Estimates, from a fitted model

For each compound: ML-estimated melting point [K]; ML-estimated Debye temperature [K]; ML-estimated atomic volume [Å³/atom]; ML-estimated bulk modulus [gigapascals]; ML-estimated thermal conductivity k [W/(m K)]
SrCS3: 966 260 22.0 33.3 1.0
CuMo3Pd12Y: 1530 310 15.09 189 18
Mg17In12: 694 230 23.3 42.8 44
EuMnSi2: 1483 350 18.69 78 3.6
Cu2CoSb: 1097 280 13.63 124 32
V8Rh: 1903 430 13.71 185 22
TbScO2.8S0.2: 2225 490 13.05 162 2.6
Ca3H2I6Br2: 657 120 35.2 12.8 0.8
HfTeCl6: 618 150 29.1 12.9 1.0
MnGa3: 950 360 15.69 86 15
YPdAs: 1785 280 19.29 108 2.4
YbPtSi: 1859 230 18.15 140 13
CoAg: 1285 280 14.32 126 50
Rb2LaBr5: 914 150 35.8 16.3 0.60
In6Hg3As2S15: 1030 200 23.4 38.5 0.73
Sc2Nb: 1731 300 22.0 78 15